Estimates, from a fitted model

For each compound: ML-estimated E_g [eV]; ML-estimated thermal conductivity [W/(m K)]; ML-estimated Debye temperature [kelvins]
sodium cobalt nickel oxide Na₀.₀₈Co₀.₀₆₀₆Ni₀.₉₄₉₄O₂ | 1.0 9 440
CuH₅C₃PCl₀.₉₅Re₀.₀₅O (C2/c) | 2.7 1.6 270
magnesium nickel oxide MgNi₂O₃ | 3.8 16 660
Ga2 Ge1 K2 S6 | 3.2 1.3 240
Li₀.₅GePb₁.₇₅Se₃.₉₇S₀.₀₃ | 1.3 0.45 170
zinc mercury selenide Zn₀.₁₅Hg₀.₈₅Se | 0.46 0.78 160
yttrium silver lithium sulfide YAg₂.₈₅Li₀.₁₅S₃ | 1.9 0.53 220
Ba1 Co3 O13 Te3 | 2.4 2.6 370
Cs₀.₈₇Rb₀.₁₃YHgSe₃ (Cmcm) | 2.5 0.57 160
Bi4 Ir1 O12 Se4 | 2.4 1.3 220
Cl2 Cr2 O11 Se1 | 2.4 2.2 230
Ba4Bi3S8Cl | 1.4 0.59 210
In0.5P0.67Ga0.5As0.33 | 1.6 8 330
GeS₁.₃₆Te₀.₆₄ (P-3m1) | 2.0 2.4 190
iron platinum selenide Fe₀.₉Pt₀.₁Se | 0.60 2.5 210
copper bismuth selenide Cu₃BiSe₃ (Pnma) | 0.79 0.46 170
rubidium ruthenium oxide Rb₂RuO₃ | 0.78 1.7 230
Ti0.16Al0.84N | 4.8 10 840
B6 F1 K3 O10 (R3m) | 6.9 2.1 490
cerium gadolinium oxide Ce₀.₉₃Gd₀.₀₇O₂ | 3.2 9 450
In₀.₅₃Ga₀.₃₇Al₀.₁As₀.₈₅Se₀.₁₅ | 1.0 3.2 260
Ge1 Li4 Rb1 Sb3 | 0.69 1.6 230
Zr₁.₂₂Ta₀.₇₈N₃.₀₃O₀.₁₂ | 1.8 4.4 490
tin iridium sulfide Sn₃Ir₂S₃ | 0.74 11 290
GaTe₀.₁Se₀.₉ (C2/m) | 1.9 6.9 210
Sn₀.₉₂₇Ge₀.₁₀₃Te | 0.26 1.7 190
ordered KMo₀.₅W₁.₅O₆ | 2.8 2.3 310
Li2ZnSnSe3.97S0.03 | 2.0 2.9 240
Ge3 K2 Te8 Zn1 | 1.1 0.69 150
Cu2ZnSn0.61Ge0.39S4 | 1.7 3.0 320
Cs1 In1 S11 Sb3 Tl3 | 1.9 0.52 170
La₂Al₀.₀₃₃Ga₀.₂₉₇SbS₅ | 1.9 0.9 260